These calculated values have been blurred a little, so none is exact

| Compound | Symmetry | System | Functional | Remark | Result |
|---|---|---|---|---|---|
| monoclinic ZrO2 | - | F incorporated on the O sublattice paired with Al incorporated on the Zr sublattice (FO–AlZr) | approximate DFT-HSE06 | - | transition level above valence band (+1/0) 0.45 eV |
| ZrHfO4 | Pc, monoclinic | interstitial H atom paired with La incorporated on the Zr sublattice (H(i)–La(Zr)), ordered alloy | approximate DFT-HSE06 | the host may rearrange around La_Zr–H_i(+2); the host may rearrange around La_Zr(+2) | binding energy (positive if they attract) (Fermi level at the host's own trapped hole's level) -0.14 eV |